These calculated values have been blurred a little, so none is exact.

Approximate DFT-HSE06 predicts the migration barrier (in all three dimensions) for interstitial Ta diffusion in diamond-cubic silicon (1+ charge state, unpaired electrons: 2) to be about 2.1 eV.
Modelling Ta migration by the interstitial mechanism in CaF2 (Fm-3m, fluorite-type, charge +2, unpaired electrons: 1) with approximate DFT-HSE06, one finds that the migration barrier (in all three dimensions) is 3.08 eV.
Using approximate DFT-r2SCAN, we find that the free energy of segregation to grain boundaries for the K impurity in HCP Co at T = 800 K is -1.63 eV.
The approximate DFT-HSE06 value of the binding energy (positive if they attract) (Al_In(0) + N_O(0) → Al_In–N_O(0)) for Al on In's site next to N on O's site in bixbyite In2O3 (Ia-3) is about -0.22 eV.
In the approximate r2SCAN+rVV10 description of platinum diselenide monolayer contacted by ruthenium (10-10) (remark: the sheet didn't stay whole), the unrelaxed work of separation is 2.5 J/m².
Approximate r2SCAN (VASP, relaxed) predicts the shift of the electron barrier for Sb substituting for Si in atomic layer 1 of the interface between amorphous Ti0.62Si0.38 and Si (site 3, coordinated by 4 Ti and 3 Si, sample 2) to be about -0.16 eV.
The approximate r2SCAN with HSE06 band edges value of the hole barrier for V3Pt on InP(110) (remark: this method failed its lab check) is about 1.00 eV.
As for N on O's site next to a vacancy of O in rutile GeO2 (P42/mnm), the metastable transition level above valence band (+1/0) with approximate DFT-r2SCAN comes out at about 2.37 eV.
